According to ML-r2SCAN+rVV10 with HSE06 band edges, P4/nmm InBi(102) on R-3m Ba3As2O8(0001) (remark: this method failed a lab check) has a hole barrier of 3.3 eV.
According to ML-r2SCAN, hafnium technetium boride (HfTcB₂) (Pnma, orthorhombic) has a wavelength (dip in reflectance) of 449 nm.
According to ML-r2SCAN, Zr4AlCu2Bi2Se3 (P-1) has a reflectance (650 nm) of 46 %.
At the ML-r2SCAN+rVV10 level, RbNi3Au4 (R-3m) shows a Young's modulus of 71 GPa.
At the ML-r2SCAN level, the Sc-Sr-Pd-Zn compound ScSr₂Pd₂Zn₂ (R3̄m, rhombohedral) shows a permittivity at 633 nm (ε2) of 10.
At the ML-r2SCAN+U shifted to the HSE06 gap level, ZnV2O6 (P42nm) shows an onset of direct absorption at 1 per μm of 2.8 eV.
At the ML-r2SCAN+rVV10 level, strontium titanium telluride (Sr₆TiTe₈) (Fm3̄m, cubic) shows a distance to the next valence band of 0.00 eV.
According to ML-r2SCAN, KBrO₄ (C2/c, monoclinic) has a hole mass (along c) of 10 m_e.
At the ML-r2SCAN level, Co6Bi2SbO18 (C2/m) shows a mean field temperature of 88 K.
At the ML-r2SCAN level, SrO2Si2 (I4/mmm) shows a sunlight absorbed by an opaque piece of 55 %.
According to ML-r2SCAN+rVV10 shifted to the HSE06 gap, C₁₀H₁₂N₂O₂ (P2₁, monoclinic) has a refractive index at 589 nm of 1.8.
According to ML-r2SCAN, CaMg₄Ga₂GeRh₂ (Fmmm, orthorhombic) has an absorption of a small sphere in water (700 to 1350 nm) of 5.6 μm²/μm³.